{"formula": "InN(11-20) with a RuTe2(100) overlayer", "xc": "ML-r2SCAN+rVV10 with HSE06 band edges", "valence offset (film less substrate) [eV]": 0.4}
{"formula": "crystalline WCr electrode on amorphous Al2O3, interfacial oxygen 4.5 nm⁻²", "xc": "ML-DFT-r2SCAN", "remark": "a learned potential made the glass; this method failed a lab check", "effective work function [eV]": 4.5}